Estimated by a model fitted to DFT

Within ML-estimated HSE06 hybrid DFT, Re migration by the interstitial mechanism in SiC (P63mc) (4H, charge +2) is found to have a migration barrier of 2.41 eV.